Estimates, from a fitted model

For each compound: ML-estimated Debye temperature [K]; ML-estimated room-temperature thermal conductivity [W/(m K)]; ML-estimated linear thermal expansion coefficient [10⁻⁶/K]; ML-estimated formation enthalpy [eV per atom]
Sm-Cr-In compound SmCr2In 252, 4.1, 12.6, -0.15
Tm2CuSe2Mo2O14 327, 1.8, 9.8, -2.08
LaGe2B2C 431, 16, 9.2, -0.42
ZrCrSb (zirconium chromium antimonide) 329, 4.9, 11.8, -0.53
CrSe3 (chromium selenide) (P21/m, monoclinic) 229, 2.5, 14.0, -0.50
CaPt4Ge12 192, 8, 11.2, -0.36
Cd3Nb8O21 427, 2.6, 6.7, -2.62
Cu-Bi-In-Sn compound Cu0.6Bi0.01In0.19Sn0.2 249, 51, 19.0, -0.05
TeCoNb 260, 5.2, 10.4, -0.31
Nd-Co-Mg compound NdCoMg2 251, 10, 15.7, -0.13
DyH5C4SeN2O7 318, 1.5, 19.6, -1.15
Rh0.96Ru0.04 483, 110, 8.5, 0.02
Nd2Ga12Cu (P4/nbm) 298, 21, 17.0, -0.37
Cd3CuI8 116, 0.71, 22.2, -0.59
ReNi2S4 (rhenium nickel sulfide) 282, 3.9, 12.7, -0.50
CdBr1.92F0.08 150, 1.2, 26.2, -1.12